Pd₃NbY₄ (Pmm2); ML-DFT (r2SCAN); imaginary part of the dielectric constant due to interband transitions at 2 eV: 17.5
Cd₅Sr₃ (Cmcm); ML-DFT (r2SCAN); imaginary part of the dielectric constant due to interband transitions at 2 eV: 11.5
Ta₂₅NaTe₆Se₄ (P4); ML-r²SCAN+rVV10; imaginary part of the dielectric constant due to interband transitions at 2 eV: 16.8
AlGa₂Pt (Cmcm); ML-DFT (r2SCAN); imaginary part of the dielectric constant due to interband transitions at 2 eV: 28.8
ScYSeTe (R3m); ML-DFT (r2SCAN); imaginary part of the dielectric constant due to interband transitions at 2 eV: 6.36
Ir₆Co₄Zn₁₅Sc₆Y₉ (P4̄3n); ML-DFT (r2SCAN); imaginary part of the dielectric constant due to interband transitions at 2 eV: 18.9
Nb2Ga3Al3 (P-4m2); ML-DFT (r2SCAN); imaginary part of the dielectric constant due to interband transitions at 2 eV: 21.7
SnRh₄Mg₃ (P4/mmm); ML-DFT (r2SCAN); imaginary part of the dielectric constant due to interband transitions at 2 eV: 16.9